Task: estimate the ML-r²SCAN result for the WB<sub>2</sub>/GaP(100) metal-semiconductor junction.
Answer: interfacial energy 1.69 J/m²

Task: estimate the ML-r²SCAN result for the CaBi<sub>2</sub>/GaN(0001) metal-semiconductor junction.
Answer: interfacial energy 0.80 J/m²

Task: estimate the ML-r²SCAN result for the RhIn/AlGaSb<sub>2</sub>(110) metal-semiconductor junction.
Answer: interfacial energy 0.34 J/m²

Q: What does ML-r²SCAN give for the TiSb<sub>2</sub>/AlN(000-1) metal-semiconductor junction?
A: The interfacial energy is 2.01 J/m².